Machine-learning estimates, not calculations

| crystal | method | remark | result |
|---|---|---|---|
| P-6m2 MoP(0001) on P6/mmm YCu5(10-10) | ML-r²SCAN+rVV10 | - | ideal work of separation (W_sep) 3.48 J/m^2 |
| hexagonal CaP(101̄0)/cubic ThO₂(110) | ML-r²SCAN+rVV10 | - | ideal work of separation (W_sep) 1.16 J/m^2 |
| cubic PbS(100)/hexagonal AlN(101̄0) | ML-r²SCAN+rVV10 | - | ideal work of separation (W_sep) 1.11 J/m^2 |
| cubic Xe(100)/cubic GaAs(100) | ML-r²SCAN+rVV10 | - | ideal work of separation (W_sep) 0.19 J/m^2 |
| cubic MgAg(100)/tetragonal AgGaTe₂(101) | ML-r²SCAN+rVV10 | this method failed a lab check: work of separation | ideal work of separation (W_sep) 1.28 J/m^2 |
| P-6m2 WC(10-10) on Pm-3m SrHg(100) | ML-r²SCAN+rVV10 | - | ideal work of separation (W_sep) 2.9 J/m^2 |
| cubic LiZn(111)/cubic NbC(100) | ML-r²SCAN+rVV10 | - | ideal work of separation (W_sep) 1.53 J/m^2 |
| tetragonal CuGaS₂(101)/cubic CdS(110) | ML-r²SCAN+rVV10 | - | ideal work of separation (W_sep) 0.77 J/m^2 |
| rhombohedral KPrO₂(101̄4)/orthorhombic SrCaGe(001) | ML-r²SCAN+rVV10 | - | ideal work of separation (W_sep) 0.5 J/m^2 |
| P-6m2 ZrTe(10-10) on P212121 BeO2H2(011) | ML-r²SCAN+rVV10 | this method failed a lab check: work of separation | ideal work of separation (W_sep) 0.26 J/m^2 |
| hexagonal AlTi₄N₃(0001)/cubic V₃Ge(100) | ML-r²SCAN+rVV10 | - | ideal work of separation (W_sep) 4.5 J/m^2 |
| cubic AgCl(110)/hexagonal LaSeF(101̄0) | ML-r²SCAN+rVV10 | - | ideal work of separation (W_sep) 0.69 J/m^2 |
| Fm-3m RbF(100) on R-3m RbLaS2(10-14) | ML-r²SCAN+rVV10 | - | ideal work of separation (W_sep) 0.42 J/m^2 |
| cubic Ag(110)/orthorhombic Zr₂Se(110) | ML-r²SCAN+rVV10 | - | ideal work of separation (W_sep) 2.22 J/m^2 |
| Al₃Sc(111) on molybdenum disilicide-type WSi₂(110) | ML-r²SCAN+rVV10 | this method has passed no lab check, and failed one on pairs that react | separation work 2.96 J/m^2 |
| orthorhombic Bi₂S₃(100)/cubic GaN(110) | ML-r²SCAN+rVV10 | - | ideal work of separation (W_sep) 0.54 J/m^2 |